About these data: all values are estimated by a machine-learned model of the named method and are neither calculated nor measured. Some random noise has been added.

At the surrogate HSE06 level, the binding energy (positive if they attract) (between neutral defects) for interstitial Pt next to interstitial Ta in HfSiO4 (I41/amd) is 2.79 eV.
With the surrogate HSE06 functional, the E_bind (neutral pair from neutral constituents, isolated defects minus complex) for a Sb-on-Se substitution complexed with a W interstitial in 2H-WSe2 (No. 194) works out to 1.7 eV.
Q: What is the surrogate HSE06 binding energy (positive if they attract) (between neutral defects) for the hydrogen-titanium pair (H_{i}–Ti_{i}) in hexagonal boron nitride? A: 2.97 eV.
Question: For Ru on In's site next to Si on O's site in bixbyite In2O3 (Ia-3), what is the binding energy (positive if they attract) (between neutral defects) in surrogate HSE06? Answer: 1.64 eV.
The surrogate HSE06 data give the binding energy for neutral pair from neutral constituents (positive means attraction) for a vacancy of O next to Ni on Mg's site in MgO (Fm-3m) as about 2.1 eV.
Estimated binding energy for the La_Mo substitutional defect and an extra Cr atom on the monolayer on neighbouring sites in MoS$_2$ monolayer (remark: all defects neutral) (surrogate HSE06): 2.2 eV.
The surrogate HSE06 functional places the pairing energy for neutral pair from neutral constituents (positive = bound) for a nearest-neighbor Li_i–P_O pair in ceria (CeO2) at 2.58 eV.
Within the surrogate HSE06 approximation, the binding energy of the complex for neutral pair from neutral constituents (isolated defects minus complex) for Fe on Si's site next to Na on Si's site in beta-Si3N4 (P63/m) takes the value 2.0 eV.
If surrogate HSE06 is used for Cd_W–Au_i in 2H-tungsten disulfide, the resulting association energy for neutral pair from neutral constituents (energy cost of separating the pair) is 1.50 eV.
Surrogate HSE06 predicts the pair binding energy (neutral pair from neutral constituents, energy cost of separating the pair) for As on O's site next to interstitial C in anatase TiO2 (I41/amd) to be about 1.45 eV.
Modelling a defect pair of Pd in an interstitial position and In substituting for Si in zircon-type ZrSiO4 with surrogate HSE06, one finds that the pairing energy (neutral pair from neutral constituents, positive means attraction) is 5.5 eV.
For the 1NN complex of Cr substituting for Mo with an extra vanadium atom on the monolayer in MoSe$_2$ monolayer, the complex binding energy (sum of the two neutral formation energies minus that of the neutral pair) expected from surrogate HSE06 is 2.1 eV.
